Machine-learning estimates, not calculations

Task: estimate the ML-predicted r²SCAN+rVV10 result for YPt2(110) on TiSi2(021) [Cmcm].
Answer: work of separation 3.61 J/m²

Q: What does ML-predicted r²SCAN+rVV10 give for I4/mcm Co2B(110) on Fm-3m Cs2SnCl6(111) (remark: this method failed a lab check: work of separation)?
A: The work of separation is 1.51 J/m².

Q: What does ML-predicted r²SCAN+rVV10 give for ZnSnF6(01-12) on CaGa2As2(10-14)?
A: The work of separation is 0.53 J/m².

Q: What does ML-predicted r²SCAN+rVV10 give for ThRh3(111) on InGaO3(0001) (remark: this method failed a lab check: work of separation)?
A: The work of separation is 2.47 J/m².

Task: estimate the ML-predicted r²SCAN+rVV10 result for Fm-3m TbTe(100) on C2/m MnPS3(001) (remark: this method failed a lab check: work of separation).
Answer: work of separation 0.66 J/m²

Task: estimate the ML-predicted r²SCAN+rVV10 result for C2/c CaAl4O7(100) on Fm-3m Li2S(111).
Answer: work of separation 0.88 J/m²

Q: What does ML-predicted r²SCAN+rVV10 give for PbF2(110) on CuGaS2(110)?
A: The work of separation is 0.52 J/m².

Q: What does ML-predicted r²SCAN+rVV10 give for SrHg(110) on Zr3Te(100)?
A: The work of separation is 1.75 J/m².

Task: estimate the ML-predicted r²SCAN+rVV10 result for I4/mcm RbN3(001) on P42/mnm TiO2(100).
Answer: work of separation 0.72 J/m²

Task: estimate the ML-predicted r²SCAN+rVV10 result for Rh(100) on Sc2O3(100) (remark: this method failed a lab check: work of separation).
Answer: work of separation 1.7 J/m²

Task: estimate the ML-predicted r²SCAN+rVV10 result for Sb(0001) on Ba2PbO4(001) (remark: this method failed a lab check: work of separation).
Answer: work of separation 0.51 J/m²

Task: estimate the ML-predicted r²SCAN+rVV10 result for Hf2N2S(01-11) on MgMoO4(110).
Answer: work of separation 0.86 J/m²

Q: What does ML-predicted r²SCAN+rVV10 give for Fd-3m LuRh2(110) on I-43m Pd16S7(110)?
A: The work of separation is 3.61 J/m².

Q: What does ML-predicted r²SCAN+rVV10 give for I-42m Cu2ZnSiTe4(001) on P4/nmm LaOF(100)?
A: The work of separation is 0.8 J/m².

Task: estimate the ML-predicted r²SCAN+rVV10 result for SiC(110) [F-43m] on rhombohedral Ga2O3(01-12).
Answer: work of separation 2.79 J/m²

Task: estimate the ML-predicted r²SCAN+rVV10 result for CaBr2(110) on CeO2(110).
Answer: work of separation 0.33 J/m²

Task: estimate the ML-predicted r²SCAN+rVV10 result for a Hf(0001)/TaSi2(0001) stack (remark: this method has passed no lab check, and failed one on pairs that react).
Answer: work of separation 4.51 J/m²

Q: What does ML-predicted r²SCAN+rVV10 give for Li(110) on YTaO4(11-1) (remark: this method failed a lab check: work of separation)?
A: The work of separation is 1.2 J/m².

Task: estimate the ML-predicted r²SCAN+rVV10 result for Ti3AlC2(0001) on SrTiO3(110) (remark: this method failed a lab check: work of separation).
Answer: work of separation 2.79 J/m²

Task: estimate the ML-predicted r²SCAN+rVV10 result for DyH2(111) on SrHg(111).
Answer: work of separation 1.15 J/m²

Q: What does ML-predicted r²SCAN+rVV10 give for Tc(0001) on Li3Sb(111) (remark: this method failed a lab check: work of separation)?
A: The work of separation is 1.61 J/m².

Q: What does ML-predicted r²SCAN+rVV10 give for cubic La(100) on TaIr3(100)?
A: The work of separation is 4.26 J/m².

Q: What does ML-predicted r²SCAN+rVV10 give for Pnma PtSi(011) on P-3m1 CaI2(0001) (remark: this method failed a lab check: work of separation)?
A: The work of separation is 0.27 J/m².

Q: What does ML-predicted r²SCAN+rVV10 give for R-3m PtCoO2(0001) on Pnma SrCaSi(001) (remark: this method failed a lab check: work of separation)?
A: The work of separation is 4.09 J/m².